Machine-learning estimates, not calculations

compound	theory	remark	work per unit area to separate the interface into two free surfaces [J m⁻²]
LaPb3(111)/PtIn2(111) interface	estimated r2SCAN+rVV10	-	1.27
Nb4N5(001)/HfTe2(0001) interface	estimated r2SCAN+rVV10	-	0.87
Sr2TiO4(001)/Ag3AsS3(11-20) interface	estimated r2SCAN+rVV10	-	0.62
PdSb2(100)/BP(100) interface	estimated r2SCAN+rVV10	this method failed a lab check: work of separation	2.21
ScPt3(111)/SiGe(110) interface	estimated r2SCAN+rVV10	this method failed a lab check: work of separation	3.23
TiS2(0001)/ZrSiO4(110) interface	estimated r2SCAN+rVV10	-	0.19
Sb(0001)/DyH2(111) interface	estimated r2SCAN+rVV10	-	0.82
Cmcm BaPd(010) on P6/mmm TiB2(10-11)	estimated r2SCAN+rVV10	-	1.32
P63/mcm Hf5Al3N(10-10) on P21/c Pb2O3(100)	estimated r2SCAN+rVV10	this method failed a lab check: work of separation	3.34
AgYTe2(001)/orthorhombic BiVO4(010) interface	estimated r2SCAN+rVV10	-	0.76
LaS(100)/SrAs(10-10) interface	estimated r2SCAN+rVV10	this method failed a lab check: work of separation	0.99
ZnF2(110)/SnO2(101) interface	estimated r2SCAN+rVV10	-	1.76
Ir(111)/BeS(111)B interface	estimated r2SCAN+rVV10	this method failed a lab check: work of separation	1.91
NiS(02-21)/Ga2AsP(100) [zincblende (110)] interface	estimated r2SCAN+rVV10	this method failed a lab check: work of separation	1.15
tetragonal MoO2(100)/LaRhO3(110) interface	estimated r2SCAN+rVV10	this method failed a lab check: work of separation	1.28
Fm-3m Ac(110) on P21/c MoO2(100)	estimated r2SCAN+rVV10	-	2.18